Task: estimate the ML-r2SCAN+rVV10 with HSE06 band edges result for the Al₄C₃(0001)/LiF(100) heterojunction.
Answer: valence offset (film less substrate) 5.91 eV

Task: estimate the ML-r2SCAN meta-GGA result for the (100) ScRhCu₂ surface (space group P2₁/m).
Answer: work function 3.91 eV

Q: What does ML-r2SCAN meta-GGA give for a dilute Se impurity in rhodium (space group Fm-3m)?
A: The heat of solution from its element is 1.02 eV.

Q: What does ML-HSE06 hybrid DFT give for amorphous tantalum titanium oxide (Ta₀.₉₄Ti₀.₀₆O₂.₄₇) (remark: a learned potential made the glass)?
A: The estimated gap with tail states is 4.42 eV.